{"compound": "Ta3Nb9In2Co6Mo4", "space_group": "Fmm2", "method": "ML-r²SCAN", "imaginary part of the dielectric constant due to interband transitions at 3 eV": 23.4}
{"compound": "ZnIr2Ni8", "space_group": "No. 12", "method": "ML-r²SCAN", "imaginary part of the dielectric constant due to interband transitions at 3 eV": 13.1}
{"compound": "Mg4ZnGa15Si5Rh3", "space_group": "No. 123", "method": "ML-r²SCAN", "imaginary part of the dielectric constant due to interband transitions at 3 eV": 20.5}
{"compound": "AgAl2Sc3", "space_group": "No. 123", "method": "ML-r²SCAN", "imaginary part of the dielectric constant due to interband transitions at 3 eV": 11.0}
{"compound": "AgY2N", "space_group": "No. 63", "method": "ML-r²SCAN", "imaginary part of the dielectric constant due to interband transitions at 3 eV": 7.09}
{"compound": "Sn2GaY5", "space_group": "No. 140", "method": "ML-r²SCAN", "imaginary part of the dielectric constant due to interband transitions at 3 eV": 9.2}
{"compound": "Mn2Ru", "space_group": "No. 227", "method": "ML-r²SCAN", "imaginary part of the dielectric constant due to interband transitions at 3 eV": 23.0}
{"compound": "Ru6Zr5Mg", "space_group": "No. 71", "method": "ML-r²SCAN", "imaginary part of the dielectric constant due to interband transitions at 3 eV": 19.7}
{"compound": "BeC", "space_group": "P63/mmc", "method": "ML-r²SCAN", "imaginary part of the dielectric constant due to interband transitions at 3 eV": 2.68}
{"compound": "Ba2Au4Zn3As", "space_group": "P-4m2", "method": "ML-r²SCAN", "imaginary part of the dielectric constant due to interband transitions at 3 eV": 7.16}
{"compound": "SnSc4SbC2", "space_group": "No. 187", "method": "ML-r²SCAN", "imaginary part of the dielectric constant due to interband transitions at 3 eV": 9.1}
{"compound": "ZnNi5Sc4", "space_group": "No. 123", "method": "ML-r²SCAN", "imaginary part of the dielectric constant due to interband transitions at 3 eV": 11.4}
{"compound": "CaNi6Al5", "space_group": "No. 71", "method": "ML-r²SCAN", "imaginary part of the dielectric constant due to interband transitions at 3 eV": 10.0}
{"compound": "SrAg6Ge2", "space_group": "P4/mmm", "method": "ML-r²SCAN", "imaginary part of the dielectric constant due to interband transitions at 3 eV": 7.9}
{"compound": "Pd2IrAgCuTi2Mg", "space_group": "No. 1", "method": "ML-r²SCAN", "imaginary part of the dielectric constant due to interband transitions at 3 eV": 17.3}
{"compound": "InZnCu2", "space_group": "No. 225", "method": "ML-r²SCAN", "imaginary part of the dielectric constant due to interband transitions at 3 eV": 12.0}
{"compound": "Sn3Zn9MnZr5Sb14", "space_group": "No. 140", "method": "ML-r²SCAN", "imaginary part of the dielectric constant due to interband transitions at 3 eV": 21.3}
{"compound": "AlTeSn", "space_group": "No. 62", "method": "ML-r²SCAN", "imaginary part of the dielectric constant due to interband transitions at 3 eV": 13.3}
{"compound": "GaHfZr2O", "space_group": "P4/mmm", "method": "ML-r²SCAN", "imaginary part of the dielectric constant due to interband transitions at 3 eV": 14.7}
{"compound": "Au8Pd4Y", "space_group": "No. 25", "method": "ML-r²SCAN", "imaginary part of the dielectric constant due to interband transitions at 3 eV": 11.3}
{"compound": "Au6Pd3VTi2", "space_group": "No. 36", "method": "ML-r²SCAN", "imaginary part of the dielectric constant due to interband transitions at 3 eV": 18.9}
{"compound": "Zn2RhGa", "space_group": "F-43m", "method": "ML-r²SCAN", "imaginary part of the dielectric constant due to interband transitions at 3 eV": 13.6}
{"compound": "ZnCo4In", "space_group": "F-43m", "method": "ML-r²SCAN", "imaginary part of the dielectric constant due to interband transitions at 3 eV": 10.3}
{"compound": "Ca4Ir8P7", "space_group": "P21/m", "method": "ML-r²SCAN", "imaginary part of the dielectric constant due to interband transitions at 3 eV": 12.4}